Rough figures, taken from calculations and perturbed at random

Calculations on N on O's site next to N on O's site in monoclinic HfO2 [P21/c] with approximate HSE06 yield a defect-pair binding energy for N_O(-1) + N_O(+2) → N_O–N_O(+1) of 2.26 eV.